Within ML-r2SCAN with HSE06's shift, amorphous Mg22.1P11.3Hf5.4O61.2 (remark: a learned potential made the glass; this method failed a lab check) is found to have an estimated Tauc gap of 6.17 eV.
Within an ML model of a dielectric-dependent hybrid+SOC, the interface of β-Al0.75Ga1.25O3 with β-Al1.5In0.25Ga0.25O3 (substrate: β-Al0.5Ga1.5O3(−201)) (remark: this method failed a lab check) is found to have an electron barrier from the first layer into the second of 0.41 eV.